Machine-learning estimates, not calculations

We ran ML-estimated HSE06 on a complex of I on the O sublattice and Al on the Zr sublattice at nearest-neighbour separation in Hf0.5Zr0.5O2 in hafnia's polar orthorhombic form, with Hf and Zr in alternate (001) planes and found that its binding energy of the pair in charge state -2 is 0.97 eV.